Learned estimates of DFT results for real and hypothetical materials (not first-principles results):

Compound, Functional, Estimated E_g(Al0.1875Ga0.8125As0.8125Sb0.1875) [eV]
In0.5Al0.25Ga0.25As/Al0.1875Ga0.8125As0.8125Sb0.1875 interface (substrate: InSb(001)), ML-HSE06+SOC, 0.10